Calculated results with some random noise added

formula & case & theory & remark & complex binding energy for C$_{O}$[3+] + W$_{Hf}$[2+] ⇌ (C$_{O}$–W$_{Hf}$)[5+] (energy released on pairing) [eV] \\
\hline
baddeleyite-type HfO$_{2}$ & C$_{O}$-W$_{Hf}$ associate & approximate hybrid DFT (HSE06) & C_O–W_Hf(+5) has rearranged away from the named sites; C_O–W_Hf can rearrange into a lower defect & -0.23 \\